These calculated values have been blurred a little, so none is exact.

The approximate r2SCAN+rVV10 functional places the unrelaxed work of adhesion for monolayer ZrS3 on a NiSi2(110) electrode at about 0.8 J/m².
The approximate r2SCAN+rVV10 result for the unrelaxed work of adhesion of monolayer SnSe on Ru(0001) (remark: the sheet didn't stay whole) is about 3.0 J/m².
This section concerns monolayer GaS on a TaN(110) electrode (remark: the sheet didn't stay whole), whose unrelaxed work of adhesion in approximate r2SCAN+rVV10 is 2.6 J/m².
Modelling the interface between crystalline Nb3VN4 and HfO2, with 4.5 O/nm² at the interface (remark: a learned potential made the glass) with approximate r2SCAN, one finds that the unrelaxed W_sep is 3.6 J/m².
With the approximate r2SCAN+rVV10 functional, the unrelaxed work of adhesion for monolayer TiS3 on a NiSi2(111) electrode (remark: the sheet didn't stay whole) works out to 1.81 J/m².
Going by approximate r2SCAN, the unrelaxed W_sep for the interface between W3Al and ZrO2 (remark: a learned potential made the glass) should be about 2.08 J/m².
Density functional theory with approximate r2SCAN puts the unrelaxed W_sep for the interface between La and HfO2 (remark: a learned potential made the glass) at 2.71 J/m².
